Estimated by a model fitted to DFT

ML-predicted HSE06 run on bixbyite Sc2O3, vacant Sc site paired with an extra, interstitial O atom finished: stabilization energy of the pair in v_Sc(-3) + O_i(0) → v_Sc–O_i(-3) = 0.73 eV
ML-predicted HSE06 run on β-Si3N4, Y_Si substitution paired with a V_N vacancy (remark: shallow levels aren't counted) finished: thermodynamic -1/-2 level above the valence band = 3.9 eV
ML-r2SCAN run on In2O3 [Ia-3], -1 state of Ta_In–V_In pair, bixbyite finished: activation energy for migration = 3.14 eV
ML-estimated HSE06 run on LaAlO3 [R-3c], interstitial H diffusion, rhombohedral, charge +1 finished: migration energy = 0.5 eV
ML-predicted r2SCAN run on silicon, Zr_Si-V_Si pair, q = -2 finished: migration barrier = 2.21 eV
surrogate HSE06 run on 4H-SiC, C on the Si site next to Se at a Si site finished: binding energy (positive if they attract) (C_Si(0) + Se_Si(0) → C_Si–Se_Si(0)) = 0.53 eV
ML-HSE06 run on ZnTe [F-43m], Cu interstitial beside P substituting for Te finished: association energy for P_Te(-1) + Cu_i(+1) → P_Te–Cu_i(0) = 0.69 eV
surrogate HSE06 run on InGaZnO4 [P2/m], Nb substituting for In next to Sn at a Zn site, an ordered alloy finished: binding energy of the +2 complex = -0.21 eV
ML-HSE06 run on anatase TiO2 [I41/amd], complex of Zn occupying one Ti site and the Mo-on-Ti substitution at nearest-neighbour separation finished: neutral complex dissociation energy = 4.57 eV
surrogate HSE06 run on Hf0.5Zr0.5O2 in hafnia's polar orthorhombic form, with Hf and Zr in alternate (001) planes, substitutional Sc on the Hf site next to the P-on-Zr substitution (remark: shallow levels aren't counted) finished: position of the -2/-4 level above the VBM = 5.08 eV
ML-HSE06 run on β-Ga2O3, Fe on Ga's site next to W on Ga's site finished: binding energy for Fe_Ga(0) + W_Ga(+2) → Fe_Ga–W_Ga(+2) = 0.09 eV
estimated HSE06 run on w-AlN, nearest-neighbour pair of the S_N substitutional defect and As substituting for Al (remark: shallow levels aren't counted) finished: +3/+1 level, VBM-referenced = 2.2 eV
ML-estimated HSE06 run on rutile SnO2, C_O-Sc_Sn complex (remark: shallow levels aren't counted) finished: +5/+3 level, VBM-referenced = 1.82 eV
ML-HSE06 run on rock-salt MgO, Fe substituting for Mg next to an extra K atom between lattice sites finished: binding energy at E_F = mid-gap = 0.02 eV
ML-HSE06 run on hexagonal La2O3, Al_La-Mn_La pair (remark: shallow levels aren't counted) finished: thermodynamic charge transition level (+3/+2) from the valence band = 0.51 eV
ML-HSE06 run on cubic Y2O3 [Ia-3], nearest-neighbor pair of In at an Y site and an Al atom occupying an Y site finished: binding energy when E_F lies at the conduction band's bottom = 0.11 eV